Calculated results with some random noise added

[approximate HSE06] zinc-blende CdTe, La atom at an interstitial site [+3] (remark: The lowest form's or the saddle's largest moves, in the smaller cell and then in HSE06, add up to over 0.8 Å, so HSE06's value is less sure): hopping barrier for long-range diffusion (in all three dimensions) = 1.14 eV
[approximate HSE06] silicon, As substituting for Si and Zn on the Si sublattice side by side: transition level above valence band (0/-1) = 0.19 eV
[approximate HSE06] bixbyite Sc2O3, F substituting for O: transition level above valence band (+1/0) = 5.23 eV
[approximate HSE06] corundum (Al2O3), Ge on the Al site next to interstitial H: binding energy (positive if they attract) (Ge_Al(-1) + H_i(-1) → Ge_Al–H_i(-2)) = 0.8 eV